# Surrogate-model predictions for possibly hypothetical materials (not first-principles results)

compound; functional; electron barrier [eV]
Rh(001) on WO3(010) (monoclinic tungsten trioxide structure); ML-r2SCAN+rVV10 with HSE06 band edges; 0.04